Estimates from a network trained on simulations for real and hypothetical materials (not simulated directly)

* cubic SnTe(100) on top of fcc Cu(111): ML-r2SCAN+rVV10 (remark: this method failed a lab check) separation work 1.5 J/m²
* Fm-3m MgSe(100) on I41/a ZrGeO4(001): ML-r2SCAN+rVV10 (remark: this method failed a lab check) separation work 0.9 J/m²
* trigonal HfS<sub>2</sub>(0001) on top of tetragonal GeO<sub>2</sub>(100): ML-r2SCAN+rVV10 (remark: this method failed a lab check) separation work 0.3 J/m²
* delafossite PtCoO<sub>2</sub>(01-12) on top of cubic Ge(110): ML-r2SCAN+rVV10 (remark: this method failed a lab check) separation work 1.8 J/m²
* cubic ZrMo<sub>2</sub>(100) on top of orthorhombic Ag<sub>2</sub>SO<sub>4</sub>(001): ML-r2SCAN+rVV10 (remark: this method failed a lab check) separation work 3.1 J/m²
* trigonal ZrS<sub>2</sub>(0001) on top of tetragonal TiH<sub>2</sub>(101): ML-r2SCAN+rVV10 (remark: this method failed a lab check) separation work 0.9 J/m²
* hexagonal Dy(10-10) on top of hexagonal YCuO<sub>2</sub>(10-10): ML-r2SCAN+rVV10 (remark: this method failed a lab check) separation work 2.4 J/m²
* tetragonal Ni<sub>2</sub>B(211) on top of MAX-phase Zr<sub>2</sub>InN(0001): ML-r2SCAN+rVV10 (remark: this method failed a lab check) separation work 5.0 J/m²
* Fd-3m Fe3O4(111) on F-43m GaP(110): ML-r2SCAN+rVV10 (remark: this method failed a lab check) separation work 1.4 J/m²
* hexagonal YCu<sub>5</sub>(10-10) on top of monoclinic Cu<sub>2</sub>GeS<sub>3</sub>(010), coincidence cell 2: ML-r2SCAN+rVV10 (remark: this method failed a lab check) separation work 2.3 J/m²
* orthorhombic BaPdS<sub>2</sub>(010) on top of orthorhombic BiTi<sub>8</sub>O<sub>7</sub>(010): ML-r2SCAN+rVV10 (remark: this method failed a lab check) separation work 1.1 J/m²
* cubic Si(100) on top of scheelite-type HfGeO<sub>4</sub>(001): ML-r2SCAN+rVV10 (remark: this method failed a lab check) separation work 1.3 J/m²
* Pnnm NiSb2(101) on R-3m Th3N4(0001): ML-r2SCAN+rVV10 (remark: this method failed a lab check) separation work 0.9 J/m²
* orthorhombic V<sub>3</sub>B<sub>4</sub>(110) on top of δ-NbN(100): ML-r2SCAN+rVV10 (remark: this method failed a lab check) separation work 3.3 J/m²
* cubic Ca(111) on top of rhombohedral Ba<sub>2</sub>NF(01-12), coincidence cell 2: ML-r2SCAN+rVV10 (remark: this method failed a lab check) separation work 0.6 J/m²
* rhombohedral Ga<sub>3</sub>PO<sub>7</sub>(11-20) on top of rock-salt CeN(100): ML-r2SCAN+rVV10 (remark: this method failed a lab check) separation work 2.5 J/m²
* bcc Li(100) on top of TiO<sub>2</sub>(100) [P4<sub>2</sub>/mnm]: ML-r2SCAN+rVV10 (remark: this method failed a lab check) separation work 1.8 J/m²
* tetragonal Ti<sub>4</sub>O<sub>5</sub>(101) on top of α-BiTaO<sub>4</sub>(010): ML-r2SCAN+rVV10 (remark: this method failed a lab check) separation work 3.1 J/m²
* zircon-type ZrSiO<sub>4</sub>(100) on top of orthorhombic K<sub>2</sub>PtS<sub>2</sub>(011): ML-r2SCAN+rVV10 (remark: this method failed a lab check) separation work 0.5 J/m²
* F-43m CuCl(110) on P42/nmc ZrO2(001): ML-r2SCAN+rVV10 (remark: this method failed a lab check) separation work 0.6 J/m²
* cubic LaCd(100) on top of orthorhombic InOF(011): ML-r2SCAN+rVV10 (remark: this method failed a lab check) separation work 3.3 J/m²
* cubic Ba<sub>2</sub>MgWO<sub>6</sub>(100) on top of cubic InP(110): ML-r2SCAN+rVV10 (remark: this method failed a lab check) separation work 0.7 J/m²
* hexagonal WS<sub>2</sub>(0001) on top of cubic YN(100): ML-r2SCAN+rVV10 (remark: this method failed a lab check) separation work 0.6 J/m²
* zinc-blende ZnTe(110) on top of ZrGeO<sub>4</sub>(101) [I4<sub>1</sub>/amd]: ML-r2SCAN+rVV10 (remark: this method failed a lab check) separation work 0.5 J/m²
* cubic Mg<sub>2</sub>Sn(110) on top of orthorhombic Sr<sub>2</sub>Ge(001): ML-r2SCAN+rVV10 (remark: this method failed a lab check) separation work 1.1 J/m²
* P63/mcm Sc5Ge3(0001) on P63/mmc WS2(0001): ML-r2SCAN+rVV10 (remark: this method failed a lab check) separation work 1.3 J/m²
* skutterudite IrSb<sub>3</sub>(110) on top of cubic Y<sub>2</sub>Ti<sub>2</sub>O<sub>7</sub>(100): ML-r2SCAN+rVV10 (remark: this method failed a lab check) separation work 0.8 J/m²
* tetragonal ZrSiSe(001) on top of pyroxene-type BiGaO<sub>3</sub>(100), coincidence cell 2: ML-r2SCAN+rVV10 (remark: this method failed a lab check) separation work 0.4 J/m²
* hexagonal NbN(10-11) on top of orthorhombic SrSnO<sub>3</sub>(010): ML-r2SCAN+rVV10 (remark: this method failed a lab check) separation work 3.9 J/m²
* R-3m AgScO2(11-20) on I41/a BaWO4(101): ML-r2SCAN+rVV10 (remark: this method failed a lab check) separation work 0.9 J/m²
* Pnma BeAl2O4(100) on F-43m GaP(111)B, fit 3: ML-r2SCAN+rVV10 (remark: this method failed a lab check) separation work 1.8 J/m²
* Fddd TiGe2(010) on P63/mmc Mg(0001), fit 4: ML-r2SCAN+rVV10 (remark: this method failed a lab check) separation work 1.6 J/m²